Surrogate-model predictions

tetragonal TeO2(100)/ε-ZnO2H2(001) by ML-predicted r2SCAN+rVV10 → interface separation energy 0.69 J/m^2
Mg(0001) on SnO(001) (litharge structure) by ML-predicted r2SCAN+rVV10 (remark: this method failed a lab check: a work of adhesion's change between two substrates) → work of interfacial separation per unit area 0.34 J/m^2
tetragonal CrO2(110)/hexagonal CdSe(10-10) by ML-predicted r2SCAN+rVV10 (remark: this method failed a lab check: work of separation) → interface separation energy 0.71 J/m^2
orthorhombic ZrGe2(010)/CaCu5-type ThIr5(10-10) by ML-predicted r2SCAN+rVV10 → interface separation energy 3.7 J/m^2
fcc Co(110)/orthorhombic Zn2SnO4(100) [spinel (110)] by ML-predicted r2SCAN+rVV10 (remark: this method failed a lab check: work of separation) → interface separation energy 1.99 J/m^2
cubic CaF2(111)/cubic CaS(100) by ML-predicted r2SCAN+rVV10 → interface separation energy 0.52 J/m^2
orthorhombic Nb5B6(010)/tetragonal Mo3B2(100) by ML-predicted r2SCAN+rVV10 → interface separation energy 6.09 J/m^2
Fm-3m VH2(110) on Fm-3m Ag(110) by ML-predicted r2SCAN+rVV10 → interface separation energy 2.28 J/m^2